Surrogate-model predictions

ML-estimated HSE06 gives Sn on Hf's site next to W on Hf's site in polar orthorhombic HfO2 a neutral-state association energy of 0.08 eV.